A fitted model's guesses for real and hypothetical materials.

When B26Br4H34Ru2 (No. 2) is calculated with ML-r²SCAN+rVV10, the hole eff. mass is 16 mₑ.
When Br14Fr2LiSbTc2 (No. 6) is calculated with ML-r²SCAN+rVV10, the hole eff. mass is 9 mₑ.
When BaCoO6Te (No. 5) is calculated with ML-r²SCAN+U, the hole eff. mass is 7 mₑ.
When Cr2Cu5O8Ti (No. 12) is calculated with ML-r²SCAN+U, the hole eff. mass is 3 mₑ.
When BCuLi6O10Sc3 (No. 6) is calculated with ML-r2SCAN, the hole eff. mass is 7 mₑ.
When Gd2Mo2O7 (I41/a) is calculated with ML-r²SCAN+U, the hole eff. mass is 1.9 mₑ.
We ran ML-r2SCAN on O12SY6 (No. 148) and found that its hole eff. mass is 5 mₑ.
When BaMnS5Y2 (No. 140) is calculated with ML-r2SCAN, the hole eff. mass is 2.5 mₑ.
When B6Ba7O18Zr (No. 4) is calculated with ML-r2SCAN, the hole eff. mass is 15 mₑ.
When AuInAt4 (I-4) is calculated with ML-r²SCAN+rVV10, the hole eff. mass is 0.9 mₑ.
When Ag2HgS3SeSi (No. 8) is calculated with ML-r2SCAN, the hole eff. mass is 1.0 mₑ.
We ran ML-r²SCAN+rVV10 on AsSe3Si (No. 148) and found that its hole eff. mass is 0.8 mₑ.
We ran ML-r2SCAN on Ga2La2O7Sr (No. 40) and found that its hole eff. mass is 2.4 mₑ.
When Al2O5Pb (No. 63) is calculated with an ML model of a calculation of effective masses (r²SCAN on HSE06's structure, without spin-orbit coupling), the direction-averaged hole mass is 1.6 mₑ.
When AgAsCoS3 (No. 19) is calculated with ML-r2SCAN, the hole eff. mass is 2.5 mₑ.
When Bi3SbSe6 (No. 8) is calculated with ML-r²SCAN+rVV10, the hole eff. mass is 0.5 mₑ.
We ran ML-r2SCAN on BaCCuF2O3 (No. 176) and found that its hole eff. mass is 6 mₑ.
When Ag2F7Ge (No. 7) is calculated with ML-r2SCAN, the hole eff. mass is 12 mₑ.
When GeLi3LuO5 (No. 26) is calculated with ML-r2SCAN, the hole eff. mass is 4 mₑ.
We ran ML-r²SCAN+rVV10 on Po3Rb3SeTa (No. 56) and found that its hole eff. mass is 1.0 mₑ.
We ran ML-r²SCAN+rVV10 on Na2H12C9N10O8 (No. 148) and found that its hole eff. mass is 14 mₑ.
We ran ML-r²SCAN+rVV10 on C16H14CuO6 (P21/c) and found that its hole eff. mass is 13 mₑ.
We ran ML-r²SCAN+rVV10 on Na2HgBr4 (I-4) and found that its hole eff. mass is 2.5 mₑ.
When Br10HgLu6 (No. 2) is calculated with ML-r²SCAN+rVV10, the hole eff. mass is 1.3 mₑ.